Surrogate-model predictions

ML-r2SCAN+rVV10 predicts that cubic Laves phase LuIr2(100) on B2 PrHg(110) has a work of separation of 3.15 J/m².
ML-r2SCAN+rVV10 predicts that CrB-type NiB(111) on cubic BaF2(111) (remark: this method failed a lab check: work of separation) has a work of separation of 0.6 J/m².
ML-r2SCAN+rVV10 predicts that L12 Ni3Si(110) on CrSi2-type TaGe2(10-10) has a work of separation of 4.36 J/m².
ML-r2SCAN+rVV10 gives Ni(001) on diamond-type C(110) (remark: this method failed its lab check) a work of separation of 4.67 J/m².
ML-r2SCAN+rVV10 predicts that cubic HoTe(100) on cubic V3Sn(100) has a work of separation of 1.79 J/m².
ML-r2SCAN+rVV10 gives hexagonal Co(0001) on tetragonal BiOBr(001) (remark: this method failed a lab check: work of separation) a work of separation of 0.37 J/m².
ML-r2SCAN+rVV10 predicts that Mn5Si3-type Y5Si3(0001) on hexagonal WN(10-10) has a work of separation of 2.1 J/m².
ML-r2SCAN+rVV10 predicts that B2 HoHg(100) on rutile-type RuO2(110) has a work of separation of 5.38 J/m².
ML-r2SCAN+rVV10 gives hexagonal Co(10-10) on 3C-Ag(100) a work of separation of 2.49 J/m².
ML-r2SCAN+rVV10 predicts that trigonal CaZn2As2(10-11) on rhombohedral RbLaO2(0001) has a work of separation of 0.23 J/m².
ML-r2SCAN+rVV10 gives Pm-3m LuPd(100) on P21/m TaSe3(001) a work of separation of 2.87 J/m².
ML-r2SCAN+rVV10 predicts that orthorhombic BaPd(010) on CuAu-type NbIr(101) has a work of separation of 1.92 J/m².
ML-r2SCAN+rVV10 predicts that hexagonal PdTe(10-11) on 3C-Ag(100) has a work of separation of 1.44 J/m².
ML-r2SCAN+rVV10 predicts that Fm-3m Co2MnSi(111) on I4/mcm Ta5Si3(110) has a work of separation of 4.76 J/m².
ML-r2SCAN+rVV10 predicts that P4/mmm BaNb7O9(001) on P42/mnm TiO2(100) (remark: this method failed a lab check: work of separation) has a work of separation of 1.29 J/m².
ML-r2SCAN+rVV10 gives cubic SrHg(110) on tetragonal Mo2N(100) a work of separation of 1.85 J/m².
ML-r2SCAN+rVV10 gives cubic C(111) on rhombohedral MgB9N(0001) a work of separation of 4.96 J/m².
ML-r2SCAN+rVV10 predicts that trigonal TiSe2(0001) on orthorhombic InPO4(112) (remark: this method failed a lab check: work of separation) has a work of separation of 0.24 J/m².
ML-r2SCAN+rVV10 predicts that tetragonal Pt2Si(100) on α-Ge3N4(10-10) (remark: this method failed a lab check: work of separation) has a work of separation of 2.6 J/m².
ML-r2SCAN+rVV10 gives bct In(101) on rhombohedral Ca2AsI(0001) (remark: this method failed a lab check: work of separation) a work of separation of 0.22 J/m².
ML-r2SCAN+rVV10 gives rhombohedral Ni3C(01-12) on orthorhombic Nb2C(100) a work of separation of 4.67 J/m².
ML-r2SCAN+rVV10 gives tetragonal CaO2(001) on M-GdNbO4(010) a work of separation of 0.61 J/m².
ML-r2SCAN+rVV10 predicts that hexagonal Tc(0001) on cubic ThN(100) has a work of separation of 2.86 J/m².
ML-r2SCAN+rVV10 predicts that tetragonal ZrSiS(001) on cubic NdSe(100) has a work of separation of 1.05 J/m².